Estimates for ideal, clean interfaces

orthorhombic Cs2S(001) on a cubic KCl(100) substrate by ML-estimated r²SCAN+rVV10 -> work of interfacial separation 0.25 J m-2
P4/mmm TiAl(001) on P63/mcm Y5Ge3(0001) by ML-estimated r²SCAN+rVV10 -> work of interfacial separation 2.95 J m-2
tetragonal Sn(100) on a cubic Ca(100) substrate by ML-estimated r²SCAN+rVV10 -> work of interfacial separation 1.63 J m-2
P42/mnm CoF2(100) on F-43m GaN(100) by ML-estimated r²SCAN+rVV10 -> work of interfacial separation 2.47 J m-2
Au(001) bonded to Al-ended V2AlC(0001) (211 MAX type) by ML-estimated r²SCAN+rVV10 (remark: this method has passed no lab check, and failed one on pairs that react) -> work of separation (WoS) 3.2 J m-2
cubic Rh2P(100) on a hexagonal ThNi2(10-10) substrate by ML-estimated r²SCAN+rVV10 -> work of interfacial separation 4.96 J m-2
hexagonal Sc2O2S(0001) on a trigonal Mg4Ta2O9(0001) substrate by ML-estimated r²SCAN+rVV10 -> work of interfacial separation 0.7 J m-2
Pd(001) bonded to MoSi-ended Mo3Si(001) (A15 type) by ML-estimated r²SCAN+rVV10 (remark: this method has passed no lab check, and failed one on pairs that react) -> work of separation (WoS) 4.39 J m-2
Mg(0001) bonded to BN(0001) (layered boron nitride structure) by ML-estimated r²SCAN+rVV10 (remark: this method failed its lab check) -> work of separation (WoS) 0.23 J m-2
cubic HoRh(110) on a tetragonal CuGaSe2(110) substrate by ML-estimated r²SCAN+rVV10 (remark: this method failed a lab check: work of separation) -> work of interfacial separation 1.9 J m-2
Au(001) bonded to PbF2(110) (fluorite type) by ML-estimated r²SCAN+rVV10 (remark: this method failed a lab check: a work of adhesion's change between two substrates) -> work of separation (WoS) 0.57 J m-2
monoclinic Hf2Te(100) on a cubic Ir(100) substrate by ML-estimated r²SCAN+rVV10 -> work of interfacial separation 4.09 J m-2
tetragonal Ti2N(110) on a hexagonal Mo2GaC(10-12) substrate by ML-estimated r²SCAN+rVV10 -> work of interfacial separation 4.86 J m-2
cubic Nb3Pt(110) on a hexagonal WC(11-20) substrate by ML-estimated r²SCAN+rVV10 -> work of interfacial separation 5.14 J m-2
I-42d SiO2(001) on Fddd InOF(011) by ML-estimated r²SCAN+rVV10 -> work of interfacial separation 2.27 J m-2
tetragonal In2S3(001) on a rhombohedral KLaO2(10-14) substrate by ML-estimated r²SCAN+rVV10 -> work of interfacial separation 0.93 J m-2
Pm-3m PdCu3(110) on Fm-3m Pt(100) by ML-estimated r²SCAN+rVV10 -> work of interfacial separation 3.98 J m-2
Cu3Au(111) on MoSi2(110) (molybdenum disilicide structure) by ML-estimated r²SCAN+rVV10 (remark: this method has passed no lab check, and failed one on pairs that react) -> work of separation (WoS) 3.12 J m-2
C2/m NbAs2(20-1) on Pm-3m Ba3SnO(111) by ML-estimated r²SCAN+rVV10 -> work of interfacial separation 1.96 J m-2
orthorhombic FeSi2(010) on an orthorhombic SrSi6N8(010) substrate by ML-estimated r²SCAN+rVV10 -> work of interfacial separation 1.54 J m-2
cubic PaN(100) on a cubic VN(100) substrate by ML-estimated r²SCAN+rVV10 -> work of interfacial separation 2.35 J m-2
hexagonal Ta2GaC(0001) on an orthorhombic Cu3Ge(001) substrate by ML-estimated r²SCAN+rVV10 -> work of interfacial separation 4.08 J m-2
cubic Mo(100) on a rhombohedral Bi(0001) substrate by ML-estimated r²SCAN+rVV10 -> work of interfacial separation 2.57 J m-2
orthorhombic CaSnO3(100) on a tetragonal CdZnTe2(100) [zincblende (110)] substrate by ML-estimated r²SCAN+rVV10 -> work of interfacial separation 0.51 J m-2
cubic ZnGa2O4(111) on a trigonal MgBe2N2(0001) substrate by ML-estimated r²SCAN+rVV10 -> work of interfacial separation 2.65 J m-2
rhombohedral Pd20Te7(11-20) on a tetragonal NbAs(103) substrate by ML-estimated r²SCAN+rVV10 -> work of interfacial separation 2.03 J m-2
tetragonal ZnF2(100) on a cubic KZnF3(100) substrate by ML-estimated r²SCAN+rVV10 -> work of interfacial separation 0.58 J m-2
orthorhombic BaAg2(011) on an orthorhombic FeP2(001) substrate by ML-estimated r²SCAN+rVV10 (remark: this method failed a lab check: work of separation) -> work of interfacial separation 1.64 J m-2
cubic PdGa(110) on an orthorhombic ZrO2(100) substrate by ML-estimated r²SCAN+rVV10 (remark: this method failed a lab check: work of separation) -> work of interfacial separation 0.98 J m-2
cubic InAs(110) on a monoclinic SrSiO3(100) substrate by ML-estimated r²SCAN+rVV10 -> work of interfacial separation 0.65 J m-2
monoclinic Ni3Sn4(001) on a cubic CdS(110) substrate by ML-estimated r²SCAN+rVV10 (remark: this method failed a lab check: work of separation) -> work of interfacial separation 0.95 J m-2
tetragonal BaNb4O6(100) on a rhombohedral RbLuSe2(10-11) substrate by ML-estimated r²SCAN+rVV10 (remark: this method failed a lab check: work of separation) -> work of interfacial separation 1.08 J m-2